Values estimated by a neural network (not calculations):

According to ML-r²SCAN on a learned potential's paths, vacancy-mediated platinum self-diffusion in intermetallic Pt3Ga (Pm-3m, cubic) (path: the easiest) has a migration energy barrier of 1.4 eV.